Estimates for ideal, clean interfaces

Task: estimate the surrogate r2SCAN+rVV10 result for SnF4(001)/CuGaO2(01-12).
Answer: work per unit area to separate the interface into two free surfaces 0.47 J/m²

Task: estimate the surrogate r2SCAN+rVV10 result for TiGa3(001)/BaS(100) (remark: this method failed a lab check: work of separation).
Answer: work per unit area to separate the interface into two free surfaces 0.79 J/m²

Task: estimate the surrogate r2SCAN+rVV10 result for Rh(001) on V-ended V3Si(111) (A15 structure) (remark: this method has passed no lab check, and failed one on pairs that react).
Answer: reversible work per unit area to separate the interface into two free surfaces 5.75 J/m²

Q: What does surrogate r2SCAN+rVV10 give for MnAl(001)/SrNbO3(101)?
A: The work per unit area to separate the interface into two free surfaces is 3.06 J/m².

Task: estimate the surrogate r2SCAN+rVV10 result for Ccce AuSn4(010) on P4/mmm TaRu(110).
Answer: work per unit area to separate the interface into two free surfaces 2.71 J/m²

Task: estimate the surrogate r2SCAN+rVV10 result for Ta2GaC(0001)/ZrNi3(0001).
Answer: work per unit area to separate the interface into two free surfaces 4.92 J/m²

Task: estimate the surrogate r2SCAN+rVV10 result for Er(0001)/PtSn2(111).
Answer: work per unit area to separate the interface into two free surfaces 2.62 J/m²

Task: estimate the surrogate r2SCAN+rVV10 result for Fm-3m CoSi2(111) on Fm-3m Co2MnSi(111).
Answer: work per unit area to separate the interface into two free surfaces 6.04 J/m²

Q: What does surrogate r2SCAN+rVV10 give for δ-NbN(100)/LaTaO4(001) (remark: this method failed a lab check: work of separation)?
A: The work per unit area to separate the interface into two free surfaces is 1.11 J/m².

Task: estimate the surrogate r2SCAN+rVV10 result for NbRh3(100)/CdF2(110) (remark: this method failed a lab check: work of separation).
Answer: work per unit area to separate the interface into two free surfaces 2.14 J/m²

Q: What does surrogate r2SCAN+rVV10 give for CoSi(110)/CsGeI3(11-20) (remark: this method failed a lab check: work of separation)?
A: The work per unit area to separate the interface into two free surfaces is 0.41 J/m².

Task: estimate the surrogate r2SCAN+rVV10 result for Fm-3m Fe3Si(111) on C2/m TaSb2(001).
Answer: work per unit area to separate the interface into two free surfaces 3.88 J/m²